Learned estimates of DFT results for real and hypothetical materials (not first-principles results):

Compound & Functional & Remark & Schottky barrier height for electrons [eV] \\
\hline
Ru(0001)/1L-SnS & ML-r²SCAN+rVV10 with HSE06 band edges & this method failed a lab check & 0.82 \\
monolayer BiOCl on AuAl2(111) & ML-r²SCAN+rVV10 with HSE06 band edges & this method failed a lab check & -0.37 \\
Zn(0001)/1L-SnS2 & ML-r²SCAN+rVV10 with HSE06 band edges & this method failed a lab check & 0.16 \\
MoSi2(110)/1L-SnSe2 & ML-r²SCAN+rVV10 with HSE06 band edges & this method failed a lab check & 0.10 \\
monolayer α-In2Se3 (tetrahedral In down) on Ta2Se & ML-r²SCAN+rVV10 with HSE06 band edges & this method failed a lab check & 0.13 \\
monolayer BiOCl on TaN(100) & ML-r²SCAN+rVV10 with HSE06 band edges & this method failed a lab check & -0.64 \\
monolayer TiS3 on Ir(110) & ML-r²SCAN+rVV10 with HSE06 band edges & this method failed a lab check & 0.19 \\
IrTe2/1L-Bi2Se3 & ML-r²SCAN+rVV10 with HSE06 band edges & this method failed a lab check & -0.40 \\
1T-TaSe2/1L-BiOBr & ML-r²SCAN+rVV10 with HSE06 band edges & this method failed a lab check & 0.17 \\
Ni(100)/1L-HfS2 & ML-r²SCAN+rVV10 with HSE06 band edges & this method failed a lab check & 0.43 \\
monolayer Sb2Te3 on MoSi2(110) & ML-r²SCAN+rVV10 with HSE06 band edges & this method failed a lab check & -0.24 \\
graphite/1L-Bi2Te3 & ML-r²SCAN+rVV10 with HSE06 band edges & this method failed a lab check & -0.40 \\
Cu3Au(111)/1L-MoSSe (S side down) & ML-r²SCAN+rVV10 with HSE06 band edges & this method failed a lab check & 0.39 \\
Cu(100)/1L-MoSe2 & ML-r²SCAN+rVV10 with HSE06 band edges & this method failed a lab check & 0.67 \\
Al(100)/1L-WSSe (S side down) & ML-r²SCAN+rVV10 with HSE06 band edges & this method failed a lab check & 0.51 \\
Cu(100)/1L-MoSi2N4 & ML-r²SCAN+rVV10 with HSE06 band edges & this method failed a lab check & 0.13 \\